Approximate values from a learned model for real and hypothetical materials (not simulated directly).

Calculations on cubic Cs1 F6 Ga1 K1 Na1 [F4̄3m, No. 216] with ML-r2SCAN yield an electronic permittivity by r2SCAN of 2.1.